Approximate values from a learned model for real and hypothetical materials (not calculations).

ML-DFT-r2SCAN predicts that largely disordered IrTl on HfSiO$_{4}$, interfacial oxygen 2 nm⁻² (remark: a learned potential made the glass) has a work of separation with slabs frozen at the interface geometry of 1.0 J/m^2.

ML-DFT-r2SCAN predicts that the (10-17) surface of AlCr2VS6 [R3] has a hydrogen adsorption energy calculated with the r²SCAN functional of -0.1 eV.

ML-r²SCAN+rVV10 predicts that CaHf$_{3}$S$_{6}$ (calcium hafnium sulfide) [C2/m, monoclinic] has a compression modulus of 58 GPa.

ML-DFT-HSE06 gives CsGeP [P6$_{3}$mc, hexagonal] a predicted electronic band gap of 1.1 eV.

ML-r²SCAN, quasi-harmonic to first order predicts that Sc2ZrGa4 [Immm] has an α$_{V}$/3 at 300 K (r2SCAN) of 12 ppm/K.

ML-DFT-r2SCAN gives amorphous P78Al17B5 oxide (remark: a learned potential made the glass) an ε$_{s}$ of 4.6.

ML-r²SCAN+rVV10 gives Mo(110)/Al-terminated Nb$_{2}$AlC(0001) (remark: this method failed a lab check) a work of interfacial separation per unit area of 4.5 J/m^2.

ML-HSE06+SOC predicts that the interface of InGaAs (43.75% In) with In$_{0.3125}$Al$_{0.6875}$As$_{0.75}$P$_{0.25}$ grown on InP(110) (remark: this method failed a lab check) has a barrier height for electrons going from In$_{0.4375}$Ga$_{0.5625}$As to In$_{0.3125}$Al$_{0.6875}$As$_{0.75}$P$_{0.25}$ of 0.8 eV.

ML-DFT-r2SCAN gives MgMnBe$_{3}$Fe$_{2}$Te$_{4}$S$_{4}$ [R3m, rhombohedral] a ΔE$_{f}$ of -0.7 eV per atom.

ML-r²SCAN with hybrid band edges gives Si$_{0.8}$Tm$_{0.2}$O$_{1.9}$ on a 4H-SiC substrate (remark: a learned potential made the glass; this method failed a lab check; 4f levels left out) a barrier height for electrons going from 4H-SiC to Si$_{0.8}$Tm$_{0.2}$O$_{1.9}$ of 2.3 eV.

ML-DFT-r2SCAN gives Ta$_{2}$B deposited on F-terminated diamond(001) an interfacial energy σ of -1.0 J/m^2.

ML-DFT-r2SCAN gives CaSr on ZrO$_{2}$ (remark: a learned potential made the glass; this method failed a lab check) a metal gate effective work function of 3.5 eV.

ML-RPBE gives the (10-1) surface of Hf10P7 [C2/m] a nitrogen adsorption energy calculated with the RPBE functional of -2.7 eV.

ML-DFT-r2SCAN gives Ba3Sr6La4Pr2O18 [P-1] a static dielectric constant of 30.

ML-r²SCANh gives LiTi$_{2}$N$_{3}$ (lithium titanium nitride) [C2/c, monoclinic] a clamped-ion dielectric permittivity ε(∞) of 10.

ML-r²SCAN+rVV10 predicts that N$_{5}$H$_{5}$O$_{4}$Cl [P$\bar{1}$, triclinic] has an average electron effective mass of 11 m_0.